Please note that all values here are machine-learned estimates of the indicated method's results, not actual calculations or measurements. Some random noise has been added.

Entry for a single Co atom replacing Ge and an interstitial Fe atom side by side in germanium: ML-estimated HSE06 pair binding energy (neutral charge states, negative if unbound) = 1.65 eV.
In the case of Bi at a site normally held by C in the first coordination shell of an extra Na atom between lattice sites in 4H-SiC (remark: all defects neutral), the defect-pair binding energy from ML-estimated HSE06 is about 0.2 eV.
In ML-estimated HSE06, the neutral binding energy (referenced to the two isolated neutral defects, positive if pairing is favoured) associated with a complex of a single N interstitial and Re at a site normally held by Si at nearest-neighbour separation in SiGe, ordered as zinc blende (the real alloy is random) is about 1.9 eV.
Question: For the interface between Ni(001) and Pd-ended PdCoO2(0001) (delafossite structure) containing S impurities at 1.1e15 cm⁻² (remark: this method has passed no lab check, and failed one on pairs that react), what is the relaxed work of separation in ML-estimated r2SCAN+rVV10? Answer: 3.23 J/m².
Modelling one Zn atom in an interstitial position in the interfacial region of K/Si(001) (remark: an idealized interface) with ML-estimated r2SCAN, one finds that the interfacial segregation energy is -1.9 eV.
The ML-estimated HSE06 prediction for the binding energy of a single F interstitial with an interstitial Pt atom as its nearest neighbour in SiGe (F-43m) (remark: all defects neutral) is 1.7 eV.
Within the ML-estimated HSE06 approximation, the binding energy (separated minus paired, all defects neutral) for interstitial S next to the O monovacancy in litharge-type SnO takes the value about 1.9 eV.
This section concerns a complex of an interstitial Nb atom and one Te atom in place of a host O atom at nearest-neighbour separation in HfSiO4, whose defect binding energy (pair and separate parts all uncharged, positive means bound) in ML-estimated HSE06 is about 0.8 eV.
The ML-estimated HSE06 result for the neutral-state binding energy of Se at a site normally held by Si as a nearest neighbour of one Ta atom in an interstitial position in SiGe is 0.99 eV.
The short answer is that the ML-estimated HSE06 neutral-state binding energy for a defect pair in ZnSe (F-43m) with an extra Cu atom between lattice sites next to an extra Ta atom between lattice sites is 0.7 eV.
